Calculated results with some random noise added

| Formula | Symmetry | Case | Theory | Binding energy (positive if they attract) (Fermi level at the conduction band's bottom) [eV] |
|---|---|---|---|---|
| C | Fd-3m | single C vacancy in the first coordination shell of the As_C substitutional defect | approximate HSE06 | 10.34 |